Output of a DFT surrogate

We ran ML-HSE06 on orthorhombic MoB6O12 in Cmcm and found that its estimated Eg is 3.78 eV.
We ran ML-HSE06 on triclinic In8AgAs7S32 in P1 and found that its estimated Eg is 1.28 eV.
When orthorhombic MgSi2B12 in Imma is calculated with ML-HSE06, the estimated Eg is 2.22 eV.
When orthorhombic AsPuHfS4 in Imma is calculated with ML-HSE06, the estimated Eg is 0.98 eV.
We ran ML-HSE06 on trigonal Al2Ni2S5 in P-3m1 and found that its estimated Eg is 2.20 eV.
When BAsSe3 in P21/c is calculated with ML-DD-RSH-CAM with spin-orbit coupling, the estimated Eg is 2.51 eV.
When monoclinic LaCs3O3 in C2/m is calculated with ML-HSE06, the estimated Eg is 3.12 eV.
When Ag4La3SbS8 in R-3m is calculated with ML-HSE06, the estimated Eg is 1.68 eV.
When triclinic CsHSeO3 in P-1 is calculated with ML-HSE06, the estimated Eg is 5.77 eV.
When trigonal Ga4Sc2O9 in P-3c1 is calculated with ML-HSE06, the estimated Eg is 5.46 eV.
We ran ML-HSE06 on trigonal Mn2V3C4 in P-3m1 and found that its estimated Eg is 0.00 eV.
We ran ML-DD-r2SCANH with spin-orbit coupling on monoclinic SnFe2MgN4 in C2 and found that its estimated Eg is 2.01 eV.
When triclinic RbCsAs2P4O14 in P-1 is calculated with ML-G0W0 with spin-orbit coupling, the estimated Eg is 7.95 eV.
When monoclinic AlMg2Se2S in Pc is calculated with ML-HSE06, the estimated Eg is 2.72 eV.
When tetragonal ZnTlGePN4 in I-4 is calculated with ML-DD-RSH-CAM with spin-orbit coupling, the estimated Eg is 3.17 eV.
When CsPaCrO6 in Imma is calculated with ML-HSE06, the estimated Eg is 1.67 eV.
When orthorhombic Sn2In2CsBr7 in Imm2 is calculated with ML-DD-RSH-CAM with spin-orbit coupling, the estimated Eg is 1.87 eV.
When trigonal InAcTeO6 in P-31c is calculated with ML-HSE06, the estimated Eg is 4.56 eV.
We ran ML-HSE06 on rhombohedral LiBr3 in R-3m and found that its estimated Eg is 2.14 eV.
When orthorhombic CrGaNiO4 in Imma is calculated with ML-HSE06, the estimated Eg is 4.04 eV.
When monoclinic BeNd2Li4SiO8 in C2/m is calculated with ML-HSE06 (remark: 4f levels left out), the estimated Eg is 5.74 eV.
We ran ML-HSE06 on orthorhombic CdSO4 (cadmium sulphate) in Pmn21 and found that its estimated Eg is 5.20 eV.
We ran ML-HSE06 on rhombohedral Ag3SbS3 (silver thioantimonite) in R3c and found that its estimated Eg is 1.72 eV.
We ran ML-HSE06 on tetragonal CaBaH4 in P4/nmm and found that its estimated Eg is 2.59 eV.
We ran ML-HSE06 on tetragonal RuSnMgSe4 in I4/mmm and found that its estimated Eg is 0.00 eV.
When rhombohedral Bi3Zn2Mn2TiO12 in R3 is calculated with ML-HSE06, the estimated Eg is 1.83 eV.
We ran ML-HSE06 on trigonal Mo2VTlPa2O13 in P3m1 and found that its estimated Eg is 2.28 eV.
When orthorhombic V8Al2Nb4SiSb6 in Amm2 is calculated with ML-HSE06, the estimated Eg is 0.00 eV.
When monoclinic UTl2O2S2 in C2/m is calculated with an ML model of an optimally tuned hybrid with spin-orbit coupling, the estimated Eg is 2.19 eV.
We ran ML-HSE06 on orthorhombic NH4PO2F2 in Pnma and found that its estimated Eg is 7.80 eV.
We ran ML-HSE06 on tetragonal Co2GeS4 in I-42m and found that its estimated Eg is 2.78 eV.
When cubic K2SnBr6 (potassium hexabromostannate) in Fm-3m is calculated with ML-HSE06, the estimated Eg is 2.22 eV.